These calculated values have been blurred a little, so none is exact

w-AlN, Ca<sub>Al</sub>–Zn<sub>Al</sub> pair by approximate DFT-HSE06 => E<sub>bind</sub> (> 0 is attractive) for (Ca<sub>Al</sub>–Zn<sub>Al</sub>)<sup>-1</sup> formed from Ca<sub>Al</sub><sup>0</sup> + Zn<sub>Al</sub><sup>-1</sup> 0.52 eV
tetragonal rutile SnO<sub>2</sub>, F<sub>O</sub>–V<sub>Sn</sub> pair by approximate DFT-HSE06 (remark: the host may rearrange around F_O–v_Sn(0); F_O–v_Sn can rearrange into a lower defect; v_Sn(0) can rearrange into a lower defect; the host may rearrange around v_Sn(0); v_Sn can rearrange into a lower defect) => E<sub>bind</sub> (> 0 is attractive) for neutral pair from neutral constituents 2.89 eV